Task: estimate the ML-r2SCAN meta-GGA result for Sr3Ba3Ge4O14 (space group P2_1).
Answer: polaron effective mass m*p (electron) 0.8 m_0

Task: estimate the ML-r2SCAN meta-GGA result for Hf2Cr3Ni3Ir7 (space group Cmcm).
Answer: Curie-Weiss temperature θCW -178 K